Estimates, from a fitted model

Columns: ML-estimated bandgap [electron-volts]; ML-estimated shear modulus [gigapascals]
Ni2.85Mg0.15P2O8: 4.73 64
AlTe0.1Se0.9: 2.35 19.7
LiIn0.1Ga0.9Se2: 3.09 18.3
NAs2P2: 0.83 30.6
Rb2BaTa2O7 (I4/mmm): 3.73 54
BaTbAgTe2.55S0.45: 1.44 22.4
BaCu2Ge0.1Sn0.9O4: 1.96 31.6
BaAg2SiS4: 2.40 18.7
PdCl4: 1.42 7.8
W3LiSe9: 0.93 15.3
Ba1.92Hg0.08CoAg2Se2S2: 1.41 23.2
Mg2Al2O3Se: 3.86 63
Cs1.98Rb0.02SiS3: 3.80 6.9
ZnAg4Hg4Se5S2: 1.02 14.3
Cs3Bi0.64Sb1.36Br9: 2.41 7.3
Cu0.9Ag0.1Cl2: 1.95 8.0
RbDySe2: 3.05 24.3
HgTeI0.8Cl0.2: 1.84 9.4
SiBH6C2Br0.04NCl1.96: 5.73 6.0
Na2Ag8Se5: 0.91 12.8
In0.52Ga0.48CuS2 (I-42d): 1.88 30.5
H8Pd0.5Pt0.5C6N4Cl4: 2.43 5.7
Y0.4Ti0.6CrO4: 1.46 49.6
Bi1.97Sb0.03O3: 2.89 29.3